Estimates from a network trained on simulations for known or invented materials (not first-principles results).

Q: What does ML-HSE06 give for YZr18ScO40 [R-3m]?
A: The estimated band-gap energy is 0.35 eV.

Task: estimate the ML-DD-r²SCANH with spin-orbit coupling result for Pb3TiO6 [Cmc21].
Answer: estimated band-gap energy 2.34 eV

Q: What does ML-HSE06 give for Cs3Nd(AsO4)2 [P-3m1] (remark: 4f levels left out)?
A: The estimated band-gap energy is 5.86 eV.

Task: estimate the ML-HSE06 result for YSc2As3 [Immm].
Answer: estimated band-gap energy 0.00 eV

Q: What does ML-HSE06+D3 give for Cd3SeS2 [P-3m1]?
A: The estimated band-gap energy is 0.76 eV.

Q: What does ML-DD-RSH-CAM with spin-orbit coupling give for SnBi2Hf4S12 [P-31m]?
A: The estimated band-gap energy is 1.43 eV.

Q: What does ML-HSE06 give for Na3TaSi17H19 [P-1]?
A: The estimated band-gap energy is 1.26 eV.

Task: estimate the ML-HSE06 result for Rb2VBr7 [P21/c].
Answer: estimated band-gap energy 1.14 eV

Task: estimate the ML-HSE06 result for CaBaSn3O8 [P6_3mc].
Answer: estimated band-gap energy 4.05 eV

Task: estimate the ML-HSE06 result for SiH3NH3TlGe2Cl6 [P1].
Answer: estimated band-gap energy 3.89 eV

Task: estimate the ML model of an optimally tuned hybrid with spin-orbit coupling result for triclinic CaGe2O5.
Answer: estimated band-gap energy 5.71 eV

Task: estimate the ML-HSE06 result for PaRe2I9 [P21/m].
Answer: estimated band-gap energy 1.65 eV